Formula; Method; Remark; Ideal work of separation [J/m²]
BL TiCl2; ML-r²SCAN+rVV10; this method failed a lab check; 0.20
BL Cu3Se2O6Br2; ML-r²SCAN+rVV10; this method failed a lab check; 0.26
bilayer SbCoSe4; ML-r²SCAN+rVV10; this method failed a lab check; 0.35
bilayer TiThS4; ML-r²SCAN+rVV10; this method failed a lab check; 0.31
BL PdSeS; ML-r²SCAN+rVV10; this method failed a lab check; 0.41
BL AlOBr; ML-r²SCAN+rVV10; this method failed a lab check; 0.22
bilayer CoMgSe4; ML-r²SCAN+rVV10; this method failed a lab check; 0.47
bilayer Hf2PSe2; ML-r²SCAN+rVV10; this method failed a lab check; 0.34
BL Ta2CoSe6; ML-r²SCAN+rVV10; this method failed a lab check; 0.35
BL Nb3GeSe6; ML-r²SCAN+rVV10; this method failed a lab check; 0.37
BL Ta2PTe2; ML-r²SCAN+rVV10; this method failed a lab check; 0.38
bilayer Pt2AsTe2; ML-r²SCAN+rVV10; this method failed a lab check; 0.46